Properties predicted by machine learning for real and hypothetical materials (not calculations)

Q: What does ML-r²SCAN give for TaFeIrCu (F4̄3m)?
A: The E_f is -0.20 eV/atom.

Task: estimate the ML-r²SCAN result for Sr₂HfO₃ (Immm).
Answer: E_f -2.93 eV/atom

Task: estimate the ML-r²SCAN result for LiMgAuSi (F-43m).
Answer: E_f -0.30 eV/atom

Q: What does ML-r2SCAN+U give for HgNiPt₃O₈ (R3̄m)?
A: The E_f is -0.71 eV/atom.

Q: What does ML-r²SCAN give for Pt2GaAl (Pmmn)?
A: The E_f is -0.88 eV/atom.

Task: estimate the ML-r²SCAN result for AuPt₂Zn (Cmmm).
Answer: E_f -0.31 eV/atom

Q: What does ML-r²SCAN give for Pd2Pt5Sb2 (P-1)?
A: The E_f is -0.26 eV/atom.

Q: What does ML-r²SCAN give for Mg₆Ni₃Ag₆Pd₁₇ (Ibca)?
A: The E_f is -0.30 eV/atom.